According to ML-r2SCAN+rVV10, Zn/Ba/Hf-doped ZrO2 glass (11 cation % Zn, 6 cation % Ba and 4 cation % Hf) (remark: a learned potential made the glass) has a formation energy of -3.51 eV/atom.

According to ML-r2SCAN+rVV10, In-Si-Al-O glass (cation ratio In:Si:Al = 65:20:15) (remark: a learned potential made the glass) has a formation energy of -2.25 eV/atom.

According to ML-r2SCAN, non-crystalline cobalt-iron-boron (37 at.% Co, 30 at.% Fe and 33 at.% B) (remark: a learned potential made the glass) has a formation energy of -0.04 eV/atom.

At the ML-r2SCAN+rVV10 level, amorphous Si65C25O10 at 2.296 g/cm³ (remark: a learned potential made the glass) shows a formation energy of -0.12 eV/atom.